# Surrogate-model predictions for possibly hypothetical materials

amorphous Zn41Sn24S20Co15 oxide by ML-r2SCAN+rVV10 (remark: a learned potential made the glass) → density (d) 5.18 g/cm^3
HgTl2Cl8 [No. 66] by ML-HSE06 → estimated band gap 2.57 eV
amorphous W55Ga45 by ML-r2SCAN (remark: a learned potential made the glass; the modulus is about 15% above a fully relaxed glass's) → modulus of elasticity in tension 156 GPa
KNaMgSnSe4 [P2/c] by ML-r2SCAN+rVV10 → E_f -1.10 eV per atom
Gd3Ir2Ag4 [P-6], (11-21) surface by an ML model of the study of adsorption in HSE06 (starting from r2SCAN's structures) → HSE06 adsorption energy of OH -1.55 eV
amorphous Ge0.41Sc0.32Ta0.27O1.975 by ML-r2SCAN (remark: a learned potential made the glass) → energy of formation per atom -2.78 eV per atom
(010)-oriented VO3 surface [No. 2], from the bulk band edges by ML-HSE06 → valence band maximum below the vacuum level 8.55 eV
Sc3BaTe6 [No. 12] by ML-r2SCAN → bulk modulus 27.0 GPa
YAP (yttrium monoaluminate), (001) facet, from the bulk band edges by ML-r2SCAN+U → valence band maximum below the vacuum level 6.78 eV
HgAgFr2Cl6 [No. 139] by ML-r2SCAN+rVV10 → E_f -1.39 eV per atom
NaNO [No. 14], substitutional chlorine impurity at the oxygen site (Cl_O) by ML-r2SCAN with HSE06 band edges (remark: further charges may be stable) → trap level Et − Ev (1+/0) 1.48 eV
(110)-oriented PbNp3Ca2O12 surface [No. 14] by ML-r2SCAN+U → valence band maximum below the vacuum level 5.89 eV
Rh2CuTi [No. 131], neutral titanium monovacancy (V_Ti), at the Ti-rich extreme by ML-r2SCAN → formation energy 4.18 eV
BiHSe2O6 [No. 9], substitutional lead impurity at the bismuth site (Pb_Bi) by ML-r2SCAN+rVV10 with HSE06 band edges (remark: further charges may be stable) → trap level Et − Ev (0/1-) 1.24 eV
TaV2 on c-BN (001) by ML-r2SCAN with HSE06 band edges (remark: this method failed a lab check) → electron injection barrier 3.17 eV
amorphous Sn39Al37Zn24 oxide by ML-r2SCAN+rVV10 (remark: a learned potential made the glass) → density (d) 5.31 g/cm^3